Learned estimates of DFT results.

formula; functional; specific interface energy γi [J/m²]
Zr2Ni/InGaP2(110) interface; ML-DFT-r2SCAN; -1.1
HfSi2 on ZnSe(001); ML-DFT-r2SCAN; -0.1
La3Te4/GaN(0001) interface; ML-DFT-r2SCAN; 1.4
VPd2/Si(100) interface; ML-DFT-r2SCAN; -0.7
Li/AlN(0001) interface; ML-DFT-r2SCAN; 1.3
YNi3/InGaP2(110) interface; ML-DFT-r2SCAN; -0.7
NbGa3/AlSb(110) interface; ML-DFT-r2SCAN; 1.2
NiZn/β-Ga2O3(-201) interface; ML-DFT-r2SCAN; 1.1
TiSb2/β-Ga2O3(100) interface; ML-DFT-r2SCAN; -1.3
Ta2B/AlGaN2(0001) interface; ML-DFT-r2SCAN; 1.4
Ti2AlC/AlAs(110) interface; ML-DFT-r2SCAN; 0.5
Nb3Rh on ZnO(000-1); ML-DFT-r2SCAN; -1.4